A fitted model's guesses for materials that may not exist

Calculations on the interface of SrSnO3 with CaHfO3, (001) orientation, at the in-plane lattice constant of BaTiO3 with an ML model of a dielectric-dependent hybrid + SOC (remark: this method failed a lab check) yield a conduction band lineup (CaHfO3 measured from SrSnO3) of 2.55 eV.
With ML-HSE06, we obtain for Pb6I21ClF2 (R-3) a predicted band gap E_g of 2.11 eV.
Calculations on Pm-3m SmRh(111) on P21/c CaTiSiO5(100) with ML-r2SCAN+rVV10 with HSE06 band edges (remark: this method failed a lab check; 4f levels left out) yield a barrier height Φ_Bn of 0.38 eV.
With ML-r2SCAN, we obtain for Ir and Ba on each other's sites in Ba6Ir5O18 (Amm2) (charge: 0) a site-exchange energy for two neighboring atoms of 4.67 eV.
Calculations on monolayer PdSe2 on HfN(100) with ML-r2SCAN+rVV10 yield a rigid work of separation of 3.71 J/m².
With ML-r2SCAN, we obtain for Ti3Co2Mo3P6Rh (Imm2) a predicted band gap E_g of 0.00 eV.
Calculations on the interface of Si1−xGex (x = 0.5) with AlAs1−xPx (x = 0.8125), (001) orientation, at the in-plane lattice constant of In0.25Al0.75P with ML-HSE06 + SOC (remark: this method failed a lab check) yield a conduction band lineup (AlAs0.1875P0.8125 measured from Si0.5Ge0.5) of -0.26 eV.
Calculations on a-Te0.82Hf0.13Sc0.05O1.98 with ML-r2SCAN+rVV10 (remark: a learned potential made the glass) yield a modulus of elasticity of 51.6 GPa.
Calculations on the (210) surface of ZrPdSn intermetallic (Pnma) with ML-r2SCAN yield a workfunction of 4.27 eV.
Calculations on ScRbOF2 (P4/mmm) with ML-r2SCAN yield a predicted band gap E_g of 4.10 eV.
Calculations on the (0001) surface of Ti2SiC (P6_3/mmc) with ML-r2SCAN+rVV10 yield a surface energy per unit area of 2.83 J/m².
Calculations on the (100) surface of MgPdPtZn (I-4m2) with ML-PBEsol yield a workfunction of 4.32 eV.
With ML-r2SCAN+rVV10, we obtain for Pb(111) on TaN(10−11) (ε-TaN structure) (remark: this method failed a lab check) an ideal work of separation (W_sep) of 1.48 J/m².
Calculations on CuMg2IrIn intermetallic (Cm) with ML-r2SCAN yield a heat of formation of -0.26 eV atom⁻¹.
With an ML model of the study of adsorption in HSE06+D4 (starting from r2SCAN's structures), we obtain for the (210) surface of Zn3Sb2P4 (Pc) an adsorption energy ΔE_H calculated with HSE06+D4 of -0.38 eV.
Calculations on the (111) surface of ZrO2 (zirconium oxide) (Pa-3) with ML-r2SCAN yield an ionization potential (IP) of 7.20 eV.
Calculations on the BaNbO3(111)/K2Pt(111) interface with ML-r2SCAN+rVV10 with HSE06 band edges (remark: this method failed a lab check) yield a barrier height Φ_Bn of -0.04 eV.
Calculations on the Ta_Y defect in YTaO4 (yttrium tantalum oxide) (I4_1/a) (in the growth that favours it most) with ML-r2SCAN with HSE06 band edges (remark: further charges may be stable) yield an energy of defect formation with the Fermi level at the gap centre of -1.06 eV.
With ML-r2SCAN+U, we obtain for NaCo2InBr8 (sodium cobalt indium bromide) (Cmmm) a m_h of 3.18 m_e.
Calculations on Hf5Pt6Mo intermetallic (Immm) with ML-r2SCAN yield a predicted band gap E_g of 0.00 eV.
With ML-r2SCAN, we obtain for amorphous SiO2/HfO2 with an oxide layer of 75% Ge and 25% Ti (remark: a learned potential made the glass; this method failed a lab check; the HfO2 is largely crystalline) a change in threshold voltage of -0.070 V.
With ML-r2SCANh, we obtain for SrCaCoBi (P4/nmm) a predicted band gap E_g of 0.66 eV.
With ML-r2SCAN+rVV10 with HSE06 band edges, we obtain for the YSi(010)/AlGa3N4(010) [wurtzite (11-20)] interface (remark: this method failed a lab check) a barrier height Φ_Bn of 1.28 eV.
With ML-r2SCAN+rVV10, we obtain for the (0001) surface of RuO3 (ruthenium oxide) (R-3c) a workfunction of 6.86 eV.